Surrogate-model predictions

ML-estimated HSE06 gives a vacancy on the O sublattice and a single H interstitial side by side in alpha-quartz SiO2 (P3221) (remark: shallow levels aren't counted) a thermodynamic charge transition level (+1/0) from the valence band of 5.48 eV.
estimated HSE06 gives Bi on C's site next to interstitial Co in C (Fd-3m) (remark: shallow levels aren't counted) a -1/-2 thermodynamic level (from VBM) of 5.29 eV.
surrogate HSE06 gives As substituting for O next to a vacancy on the Zr site in monoclinic ZrO2 (P21/c) (remark: shallow levels aren't counted) a ε(+5/+3) above the valence band maximum of 0.98 eV.
ML-estimated HSE06 predicts that Zn on Al's site next to a vacancy of O in theta-Al2O3 (C2/m) (remark: shallow levels aren't counted) has a transition level above valence band (+1/-1) of 3.64 eV.
ML-estimated HSE06 predicts that a single H interstitial next to the Co_i defect in bixbyite In2O3 (remark: shallow levels aren't counted) has a transition level for +3/+2 relative to the VBM of 1.52 eV.
surrogate HSE06 gives the O monovacancy and substitutional Ag on the La site on neighbouring sites in hexagonal La2O3 (remark: shallow levels aren't counted) a ε(0/-1) − E_V of 4.07 eV.
surrogate HSE06 gives the 1NN complex of the K interstitial with an interstitial Ni atom in 4H-SiC (remark: shallow levels aren't counted) a transition level above valence band (+1/0) of 2.44 eV.
ML-predicted HSE06 gives the 1NN complex of an extra N atom between lattice sites with one Sn atom in place of a host Ga atom in monoclinic Ga2O3 (remark: shallow levels aren't counted) a (+1/0) level measured from the valence band maximum of 2.21 eV.